Neural-network predictions.

crystal  method  remark  electron barrier from the first layer into the second [eV]
In0.25Ga0.75As/In0.125Al0.3125Ga0.5625As0.5625Sb0.4375 on AlAs(001)  ML-HSE06 + spin-orbit coupling  this method failed a lab check  0.53
In0.3125Ga0.6875As/In0.875Al0.125P on AlAs(001)  ML-HSE06 + spin-orbit coupling  this method failed a lab check  0.33
junction between In0.6875Al0.25Ga0.0625As and In0.25Ga0.75As grown on InP(001)  ML-HSE06 + spin-orbit coupling  this method failed a lab check  -0.12
junction between indium arsenide and Hg0.3125Mg0.6875S grown on InP(001)  ML-HSE06 + spin-orbit coupling  this method failed a lab check  0.54
junction between Si0.03125Ge0.96875 and ZnSe0.9375Te0.0625 grown on Si(001)  ML-HSE06 + spin-orbit coupling  this method failed a lab check  -0.02
junction between Al0.75Ga0.25Sb and Cd0.875Mg0.125S0.4375Se0.5625 grown on InP0.875Sb0.125(110)  ML-HSE06 + spin-orbit coupling  this method failed a lab check  -0.91
junction between In0.25Al0.75As0.5625P0.4375 and GaP0.4375Sb0.5625 grown on GaAs(110)  ML-HSE06 + spin-orbit coupling  this method failed a lab check  0.10
junction between Si0.25Ge0.75 and gallium arsenide grown on GaAs(110)  ML-HSE06 + spin-orbit coupling  this method failed a lab check  0.03
junction between In0.1875Ga0.8125As0.4375P0.5625 and MgS0.625Se0.375 grown on Hg0.3125Mg0.6875S(001)  ML-HSE06 + spin-orbit coupling  this method failed a lab check  0.48
junction between AlAs0.0625Sb0.9375 and In0.625Ga0.375As0.625Sb0.375 grown on AlSb(001)  ML-HSE06 + spin-orbit coupling  this method failed a lab check  -1.21
junction between GaAs0.5625Sb0.4375 and aluminum antimonide grown on GaSb(001)  ML-HSE06 + spin-orbit coupling  this method failed a lab check  0.96
Ge/Si0.9375Ge0.0625 on GaSb(001)  ML-HSE06 + spin-orbit coupling  this method failed a lab check  -0.25
junction between GaAs0.9375P0.0625 and In0.375Ga0.625P grown on In0.125Ga0.875P(110)  ML-HSE06 + spin-orbit coupling  this method failed a lab check  -0.01
Si0.53125Ge0.46875/Ge on Si0.75Ge0.25(001)  ML-HSE06 + spin-orbit coupling  this method failed a lab check  0.22
In0.375Ga0.625As/In0.125Al0.8125Ga0.0625As0.625Sb0.375 on In0.375Al0.625As(110)  ML-HSE06 + spin-orbit coupling  this method failed a lab check  0.76
Al0.4375Ga0.5625As/Al0.875Ga0.125As0.9375Sb0.0625 on InP(001)  ML-HSE06 + spin-orbit coupling  this method failed a lab check  0.02
Zn0.5625Cd0.4375Se/Cd0.125Mg0.875Se on ZnSe(001)  ML-HSE06 + spin-orbit coupling  this method failed a lab check  0.65
InAs0.4375P0.5625/AlAs0.5625Sb0.4375 on InAs(001)  ML-HSE06 + spin-orbit coupling  this method failed a lab check  0.76
In0.25Ga0.75As/In0.25Al0.75As0.375P0.625 on Si0.375Ge0.625(001)  ML-HSE06 + spin-orbit coupling  this method failed a lab check  0.23
junction between In0.375Ga0.625As0.25Sb0.75 and AlAs0.0625Sb0.9375 grown on In0.875Al0.125As(001)  ML-HSE06 + spin-orbit coupling  this method failed a lab check  0.68
junction between In0.3125Ga0.6875As and Al0.75Ga0.25As grown on InP(001)  ML-HSE06 + spin-orbit coupling  this method failed a lab check  0.67
junction between Si0.34375Ge0.65625 and GaP0.75Sb0.25 grown on GaAs(001)  ML-HSE06 + spin-orbit coupling  this method failed a lab check  0.29
In0.1875Ga0.8125As/AlAs0.4375P0.5625 on GaAs(110)  ML-HSE06 + spin-orbit coupling  this method failed a lab check  0.09
Hg0.1875Cd0.8125S/In0.5625Al0.4375Sb on InP(001)  ML-HSE06 + spin-orbit coupling  this method failed a lab check  0.93
junction between Zn0.375Cd0.375Mg0.25Se and Al0.5625Ga0.4375As0.3125Sb0.6875 grown on InP(110)  ML-HSE06 + spin-orbit coupling  this method failed a lab check  0.63
Cd0.625Mg0.375S/Si0.3125Ge0.6875 on GaAs(110)  ML-HSE06 + spin-orbit coupling  this method failed a lab check  0.20
junction between In0.8125Al0.1875P and In0.8125Ga0.1875P grown on InP(001)  ML-HSE06 + spin-orbit coupling  this method failed a lab check  -0.21
junction between indium arsenide and In0.3125Al0.6875As0.75P0.25 grown on GaAs(001)  ML-HSE06 + spin-orbit coupling  this method failed a lab check  0.84
junction between In0.125Al0.1875Ga0.6875N and Al0.3125Ga0.6875N grown on ZnO(0001)  ML-HSE06 + spin-orbit coupling  this method failed a lab check  0.45
junction between Si0.09375Ge0.90625 and In0.1875Al0.8125As0.9375Sb0.0625 grown on InP(110)  ML-HSE06 + spin-orbit coupling  this method failed a lab check  0.76
junction between In0.6875Ga0.3125As0.625P0.375 and In0.4375Al0.5Ga0.0625As0.25Sb0.75 grown on CdS(001)  ML-HSE06 + spin-orbit coupling  this method failed a lab check  0.75
junction between InP0.8125Sb0.1875 and In0.6875Ga0.3125P grown on InAs0.9375Sb0.0625(001)  ML-HSE06 + spin-orbit coupling  this method failed a lab check  0.08